Output of a DFT surrogate for real and hypothetical materials (not calculations):

With ML-r2SCAN+U, we obtain for Ba3Sn2MoO9 in C2/m a distance to the next conduction band of its spin of 0.57 eV.
Calculations on melt-quenched amorphous C₇₂H₃Zr₂₅ (1.638 g/cc) with ML-r2SCAN+rVV10 (remark: a learned potential made the glass) yield a mean bond length of 1.909 Å.